Within ML-DFT (r2SCAN), Ag5La4Y (P4/mmm) is found to have a free-carrier plasma frequency of 4.35 eV.
Within ML-DFT (r2SCAN), BaCaF12Ga2 (Fm-3m) is found to have a free-carrier plasma frequency of 0.87 eV.
Within ML-r2SCAN+rVV10, from the Fermi surface, Ag3AuMg12Sb12 (R-3m) is found to have a ⟨ħω_p⟩ of 3.25 eV.
Ga2MgNiRh4 (P4/mmm) was studied in ML-DFT (r2SCAN), where its free-carrier plasma frequency equals 3.82 eV.